Surrogate-model predictions (not simulated directly)

ML-r²SCAN gives the (100) surface of orthorhombic MgBr₂·H₂S (space group #62) (from the bulk band edges) a valence band maximum below the vacuum level of 7.13 eV.
ML-r²SCAN gives the (01-12) surface of MgGeF6 (space group R-3) (from the bulk band edges) a valence band maximum below the vacuum level of 11.21 eV.